# ML estimates for known or invented materials

ML-r2SCAN with hybrid band edges run on 4H-SiC–amorphous Lu0.6Zr0.4O1.7 interface (remark: a learned potential made the glass; this method failed a lab check) finished: conduction-edge offset (Lu0.6Zr0.4O1.7 relative to 4H-SiC) = 0.34 eV
ML-r2SCAN with hybrid band edges run on SiGe–amorphous Be0.8Ti0.2O1.2 interface (remark: a learned potential made the glass; this method failed a lab check) finished: conduction-edge offset (Be0.8Ti0.2O1.2 relative to SiGe) = 1.59 eV
ML-r2SCAN with hybrid band edges run on GaN–amorphous Dy0.7B0.3O1.5 interface (remark: a learned potential made the glass; this method failed a lab check; 4f levels left out) finished: conduction-edge offset (Dy0.7B0.3O1.5 relative to GaN) = 2.12 eV
ML-r2SCAN with hybrid band edges run on 4H-SiC–amorphous Zr0.9Y0.1O1.95 interface (remark: a learned potential made the glass; this method failed a lab check) finished: conduction-edge offset (Zr0.9Y0.1O1.95 relative to 4H-SiC) = 0.29 eV
ML-r2SCAN with hybrid band edges run on 4H-SiC–amorphous Lu0.9Ge0.1O0.94P0.4 interface (remark: a learned potential made the glass; this method failed a lab check) finished: conduction-edge offset (Lu0.9Ge0.1O0.94P0.4 relative to 4H-SiC) = -0.10 eV
ML-r2SCAN with hybrid band edges run on 4H-SiC–amorphous Ga0.6Ti0.4O1.46P0.16 interface (remark: a learned potential made the glass; this method failed a lab check) finished: conduction-edge offset (Ga0.6Ti0.4O1.46P0.16 relative to 4H-SiC) = 0.17 eV
ML-r2SCAN with hybrid band edges run on amorphous Ta0.8P0.2O1.7 on GaN (remark: a learned potential made the glass; this method failed a lab check) finished: conduction-edge offset (Ta0.8P0.2O1.7 relative to GaN) = 1.41 eV
ML-r2SCAN with hybrid band edges run on 4H-SiC–amorphous Sr0.7Al0.3S0.84N0.21 interface (remark: a learned potential made the glass; this method failed a lab check) finished: conduction-edge offset (Sr0.7Al0.3S0.84N0.21 relative to 4H-SiC) = 0.10 eV
ML-r2SCAN with hybrid band edges run on amorphous Be0.6La0.4O1.03N0.11 on monolayer WSe2 (remark: a learned potential made the glass; this method failed a lab check) finished: conduction-edge offset (Be0.6La0.4O1.03N0.11 relative to WSe2) = 2.86 eV
ML-r2SCAN with hybrid band edges run on 4H-SiC–amorphous Ta0.5La0.5O1.71N0.19 interface (remark: a learned potential made the glass; this method failed a lab check) finished: conduction-edge offset (Ta0.5La0.5O1.71N0.19 relative to 4H-SiC) = 0.23 eV
ML-r2SCAN with hybrid band edges run on Ge–amorphous Y0.7Al0.3O1.09N0.27 interface (remark: a learned potential made the glass; this method failed a lab check) finished: conduction-edge offset (Y0.7Al0.3O1.09N0.27 relative to Ge) = 2.21 eV
ML-r2SCAN with hybrid band edges run on GaAs–amorphous Nb0.9Zr0.1O2.45 interface (remark: a learned potential made the glass; this method failed a lab check) finished: conduction-edge offset (Nb0.9Zr0.1O2.45 relative to GaAs) = 0.58 eV
ML-r2SCAN with hybrid band edges run on GaN–amorphous BTe1.29N0.14 interface (remark: a learned potential made the glass; this method failed a lab check) finished: conduction-edge offset (B1Te1.29N0.14 relative to GaN) = 1.34 eV
ML-r2SCAN with hybrid band edges run on 3C-SiC–amorphous Tm2O3 interface (remark: a learned potential made the glass; this method failed a lab check; 4f levels left out) finished: conduction-edge offset (Tm2O3 relative to 3C-SiC) = 2.77 eV
ML-r2SCAN with hybrid band edges run on amorphous Tb0.9Ta0.1Te1.6 on InGaAs2 (remark: a learned potential made the glass; this method failed a lab check; 4f levels left out) finished: conduction-edge offset (Tb0.9Ta0.1Te1.6 relative to InGaAs2) = 1.78 eV
ML-r2SCAN with hybrid band edges run on MoS2 monolayer–amorphous Hf0.6In0.4O1.8 interface (remark: a learned potential made the glass; this method failed a lab check) finished: conduction-edge offset (Hf0.6In0.4O1.8 relative to MoS2) = 0.95 eV
ML-r2SCAN with hybrid band edges run on 4H-SiC–amorphous Hf0.8Mg0.2O1.8 interface (remark: a learned potential made the glass; this method failed a lab check) finished: conduction-edge offset (Hf0.8Mg0.2O1.8 relative to 4H-SiC) = 0.90 eV
ML-r2SCAN with hybrid band edges run on WS2 monolayer–amorphous In2O3 interface (remark: a learned potential made the glass; this method failed a lab check) finished: conduction-edge offset (In2O3 relative to WS2) = -1.35 eV
ML-r2SCAN with hybrid band edges run on SiGe–amorphous Si0.9Lu0.1O1.95 interface (remark: a learned potential made the glass; this method failed a lab check) finished: conduction-edge offset (Si0.9Lu0.1O1.95 relative to SiGe) = 3.38 eV
ML-r2SCAN with hybrid band edges run on amorphous Si0.7Sn0.3O1.71N0.19 on 4H-SiC (remark: a learned potential made the glass; this method failed a lab check) finished: conduction-edge offset (Si0.7Sn0.3O1.71N0.19 relative to 4H-SiC) = 0.45 eV
ML-r2SCAN with hybrid band edges run on amorphous Ta0.6Ge0.4O2.3 on GaAs (remark: a learned potential made the glass; this method failed a lab check) finished: conduction-edge offset (Ta0.6Ge0.4O2.3 relative to GaAs) = 1.38 eV
ML-r2SCAN with hybrid band edges run on WS2 monolayer–amorphous SiO1.22N0.52 interface (remark: a learned potential made the glass; this method failed a lab check) finished: conduction-edge offset (Si1O1.22N0.52 relative to WS2) = 2.35 eV
ML-r2SCAN with hybrid band edges run on WS2 monolayer–amorphous La0.5Si0.5O1.5N0.17 interface (remark: a learned potential made the glass; this method failed a lab check) finished: conduction-edge offset (La0.5Si0.5O1.5N0.17 relative to WS2) = 2.92 eV
ML-r2SCAN with hybrid band edges run on MoSe2 monolayer–amorphous Nb0.7Al0.3O2.2 interface (remark: a learned potential made the glass; this method failed a lab check) finished: conduction-edge offset (Nb0.7Al0.3O2.2 relative to MoSe2) = 0.23 eV
ML-r2SCAN with hybrid band edges run on GaN–amorphous Pr0.7Mg0.3O1.35 interface (remark: a learned potential made the glass; this method failed a lab check; 4f levels left out) finished: conduction-edge offset (Pr0.7Mg0.3O1.35 relative to GaN) = 1.42 eV
ML-r2SCAN with hybrid band edges run on InP–amorphous Nb0.6Sc0.4O2.1 interface (remark: a learned potential made the glass; this method failed a lab check) finished: conduction-edge offset (Nb0.6Sc0.4O2.1 relative to InP) = 1.62 eV
ML-r2SCAN with hybrid band edges run on 4H-SiC–amorphous Be2Tm2O5 interface (remark: a learned potential made the glass; this method failed a lab check; 4f levels left out) finished: conduction-edge offset (Be2Tm2O5 relative to 4H-SiC) = 0.86 eV
ML-r2SCAN with hybrid band edges run on amorphous Hf0.8Al0.2O1.38N0.35 on InSb (remark: a learned potential made the glass; this method failed a lab check) finished: conduction-edge offset (Hf0.8Al0.2O1.38N0.35 relative to InSb) = 2.87 eV
ML-r2SCAN with hybrid band edges run on GaN–amorphous Sn0.9Ba0.1O1.9 interface (remark: a learned potential made the glass; this method failed a lab check) finished: conduction-edge offset (Sn0.9Ba0.1O1.9 relative to GaN) = -0.97 eV
ML-r2SCAN with hybrid band edges run on MoTe2 monolayer–amorphous Ta0.7Sr0.3O2.05 interface (remark: a learned potential made the glass; this method failed a lab check) finished: conduction-edge offset (Ta0.7Sr0.3O2.05 relative to MoTe2) = 1.49 eV
ML-r2SCAN with hybrid band edges run on InSb–amorphous La0.7Ga0.3O1.5 interface (remark: a learned potential made the glass; this method failed a lab check) finished: conduction-edge offset (La0.7Ga0.3O1.5 relative to InSb) = 2.99 eV
ML-r2SCAN with hybrid band edges run on 3C-SiC–amorphous Ge2Y2O7 interface (remark: a learned potential made the glass; this method failed a lab check) finished: conduction-edge offset (Ge2Y2O7 relative to 3C-SiC) = 1.73 eV